Estimates, from a fitted model

ML-estimated band gap E_g [eV]:
Ir₀.₅Os₀.₅Se₂ | 0.66
SnZr₀.₅₅Si₀.₄₅Te₃ | 0.48
CsTl0.8148Rb0.0252Cl3 [Fm-3m] | 2.59
monoclinic CaTi₂(PS₅)₂ [P2₁/c] | 1.60
NaTbTe₄ | 0.83
Ca₃Fe₂O₅F₂ | 2.39
Ag2Sn(AsSe3)2 | 1.27
MgAs2S4 [C2/m] | 2.14
Fe0.42Ti1.8Zr0.2S4 | 0.18
Ba0.988Sb0.012S | 3.62
Zn₂PdO₄ | 1.86
InS₆Yb₃ | 1.89
Y₃InCuSe₇ | 1.67
Cd12Ge17(Bi4O29)2 [P-4] | 3.27
SrTi(TlO₃)₂ | 2.37
Ca0.9Cr0.1F2 | 6.39
Zn0.51Cd0.5Se0.5S0.49 | 2.45
CaMnO₆Tb₂ | 2.13
Cs₆K₃V₂Ag₉S₁₄ | 1.57
InAs₀.₇₇Sb₀.₂₃ | 0.21
Na2BaZn(PO4)2 | 6.15
FeMo₃F₂₀ | 2.47
rhombohedral Ni₀.₈Cu₀.₂O [R-3m] | 2.43
Zn₀.₉₁Cd₀.₀₉Se | 2.54
SmSi₆N₉ | 4.39
YZnSbO | 1.13
K₂NiS₁₀ | 1.67
rhombohedral BaAl₂In₂O₇ [R32] | 4.04
TbAgP₄O₁₂ | 5.39
In₂Cl(PO₄)₃ | 5.29
Pb₀.₉₉Ca₀.₀₁S | 0.42
LiSrP₃S₆ | 2.61